Within ML-r2SCAN+rVV10, Fr2TlPoBr3Cl4 (space group P1, No. 1) is found to have a valence-band hole effective mass of 0.86 m0. Within ML-r²SCAN, the Ba impurity in Ag at T = 500 K is found to have a free energy change per solute atom on segregation from the bulk to grain boundaries of -1.41 eV. Ta(110) on In2O3(110) (bixbyite structure) was studied in ML-r2SCAN+rVV10 with HSE06 band edges, where its Schottky barrier height for electrons equals -0.61 eV. Within ML-r2SCAN, quasi-harmonic to first order, V5O8 (space group C2/m, No. 12) is found to have a mean linear thermal expansion coefficient at 300 K from r2SCAN of 6.1 ppm/°C. Within ML-r²SCAN, CdAl on amorphous ZrO2 (remark: a learned potential made the glass) is found to have an unrelaxed interfacial separation energy per unit area of 1.51 J m-2. Within ML-r2SCAN with HSE06 band edges, Zr5Si3 on top of CdZnTe2(110) (remark: this method failed a lab check) is found to have a Schottky barrier height for electrons of 0.40 eV. a HfVIr(011) slab (space group Cmcm, No. 63) was studied in ML-r²SCAN, where its surface energy per unit area equals 2.70 J m-2. Fluorine substituting for oxygen in double perovskite lanthanum magnesium titanate was studied in ML-r2SCAN with HSE06 band edges (remark: further charges may be stable), where its (+/0) defect level above the top of the valence band equals 4.13 eV. Within ML-r²SCAN, the (101) surface of Cu2Ga2SeO3 (space group C2) is found to have a surface energy per unit area of 0.61 J m-2. Within ML-r2SCAN+rVV10 with HSE06 band edges, monolayer HfSe2 in contact with Nb2CS2 (remark: this method failed a lab check) is found to have a Schottky barrier height for electrons of 0.88 eV. cubic GeTe(100)/Sc2O3(100) was studied in ML-r2SCAN+rVV10 (remark: this method failed a lab check), where its work of separation (WoS) equals 1.02 J m-2. KIn2Ga3Hg4S12 (space group R-3m) was studied in ML-HSE, where its ε∞ equals 5.74. V4SiO10 (space group P42/m, No. 84) was studied in ML-r2SCAN+U, where its compression modulus equals 257 GPa. a Cs2Cu2SnS4(010) slab (space group Fddd, No. 70) was studied in ML-r²SCAN, where its surface energy per unit area equals 0.19 J m-2. W5Si3(101) on top of MgI2(0001) was studied in ML-r2SCAN+rVV10 with HSE06 band edges (remark: this method failed a lab check), where its Schottky barrier height for electrons equals 0.98 eV. Within ML-r2SCAN+rVV10, Bi(OH)2F (space group P4/nmm, No. 129) (300 K) is found to have an isotopically pure lattice thermal conductivity of 3.3 W/m·K. Al(110) on top of Cu3VSe4(100), lattice match 2 was studied in ML-r2SCAN+rVV10 with HSE06 band edges (remark: this method failed a lab check), where its Schottky barrier height for electrons equals 0.51 eV. Within ML-r²SCAN, an YCu2GaSi(001) slab (space group I4mm, No. 107) is found to have a surface energy per unit area of 1.70 J m-2. Within an ML model of a learned potential, a-Si31.3Sc7.3O36.8N24.5 is found to have a volumetric mass density of 2.84 g/cm^3. Na2LaCe2Br13 (space group P4/nmm, No. 129) was studied in ML-HSE, where its predicted VBM–CBM gap equals 2.06 eV. a Cs3Ti5O11(100) slab (space group P21/m, No. 11) was studied in ML-r²SCAN, where its surface energy per unit area equals 0.18 J m-2. Ba migration by the vacancy mechanism in Ba10SrPt8WO30 (space group R-3m) (charge: 2, path: the easiest) was studied in ML-r2SCAN on a learned potential's paths, where its Em equals 1.69 eV. Within ML-r2SCAN with HSE06 band edges, Mg on Hf's site in HfPtO4 (space group Cmmm) (remark: further charges may be stable) is found to have a (+/0) defect level above the top of the valence band of 0.26 eV. a-Si-P-Mg-O (cation ratio Si:P:Mg = 77:14:9) was studied in ML-r²SCAN (remark: a learned potential made the glass), where its static relative permittivity equals 4.25.